# Values estimated by a neural network for known or invented materials

Pt [P6_3/mmc, no. 194], dilute solid solution of niobium / ML-r²SCAN / heat of solution from its element -3.39 eV
ordered Ba0.5Ca0.5H2 (102) [P4/nmm, no. 129] / ML-r²SCAN / ionization potential 4.48 eV
melt-quenched amorphous AlBaHfSiOxNy (Al:Ba:Hf:Si = 64:16:12:8, O:N = 64:36) / ML-r²SCAN (remark: a learned potential made the glass) / static dielectric constant 11.4
ordered CdTe0.25Se0.75 [P-43m, no. 215], Cd vacancy hopping, ion charge: 2, path: the easiest / ML-HSE06 on a learned potential's paths / migration barrier 0.86 eV
Zr4PdC2 (130) [Cmcm, no. 63] / ML-r²SCAN / surface energy 1.82 J/m²
Ba3Mn3NO9 [C2/c, no. 15], missing Mn atom / ML-r²SCAN with HSE06 band edges (remark: further charges may be stable) / transition level above valence band (+1/0) 1.01 eV
hexagonal Ru(10-10) contact on hexagonal SrCuAs(0001) / ML-r²SCAN+rVV10 with HSE06 band edges (remark: this method failed a lab check) / electron barrier 0.80 eV
PdSe2 monolayer/MoSi2(110) interface / ML-r²SCAN+rVV10 with HSE06 band edges (remark: this method failed a lab check) / electron barrier 0.82 eV
AlAs0.25Sb0.75/GaSb heterojunction on a (001) AlAs0.75Sb0.25 substrate / ML-HSE06 with spin–orbit coupling (remark: this method failed a lab check) / electron barrier from the first layer into the second 0.13 eV
melt-quenched amorphous AlBZrOxNy (Al:B:Zr = 70:25:5, O:N = 51:49) / ML-r²SCAN (remark: a learned potential made the glass) / static dielectric constant 9.2
tetragonal NiSi3P4(100) with a cubic Fe(111) overlayer / ML-r²SCAN+rVV10 (remark: this method failed a lab check) / work of separation 3.34 J/m²
Rb8Ta2MoSe12 [Cc, no. 9] / ML-r²SCAN+rVV10 / estimated band gap 1.08 eV
SbSe2 [C2/m, no. 12], H at an interstitial site, under the most favorable growth conditions for the defect / ML-r²SCAN+rVV10 with HSE06 band edges (remark: further charges may be stable) / formation energy with Fermi level in mid gap 1.21 eV
melt-quenched amorphous Si0.52Mg0.27Al0.18Y0.03O1.625 / ML-HSE06 (remark: a learned potential made the glass) / estimated gap with tail states 5.52 eV
ZnNiSb2O5 [P1] / ML-r²SCAN (remark: without LO-TO splitting) / top optical phonon 725 cm⁻¹
amorphous Zn46Ga28Sn26 oxide / ML-r²SCAN (remark: a learned potential made the glass) / static dielectric constant 13.5
melt-quenched amorphous Si0.44Ta0.43Sc0.13O2.15 / ML-r²SCAN (remark: a learned potential made the glass) / estimated gap with tail states 3.91 eV
Ti3V2Mo [P2_1/m, no. 11] / ML-PBEsol / resistivity at 300 K 131 μΩ cm
SnCa2Ge6 [P6/mmm] / ML-r²SCAN / estimated band gap 0.00 eV
melt-quenched amorphous As0.52Sb0.18Te0.3 / ML-HSE06 (remark: a learned potential made the glass) / estimated gap without tail states 1.32 eV
Tc2CoIr3 [P2_1/m, no. 11], neutral missing Co atom, Co-rich / ML-r²SCAN / defect formation energy 2.13 eV
Zn0.75Cd0.25S0.1875Se0.125Te0.6875/GaAs heterojunction on a (001) Zn0.6875Cd0.3125Se substrate / ML-HSE06 with spin–orbit coupling (remark: this method failed a lab check) / electron barrier from the first layer into the second -0.45 eV
C8H12FN7O3 [P-1, no. 2] / ML-HSE06 / estimated band gap 4.35 eV
FeB4/ZnO(000-1) metal-semiconductor junction / ML-r²SCAN with HSE06 band edges (remark: this method failed a lab check) / electron barrier -0.27 eV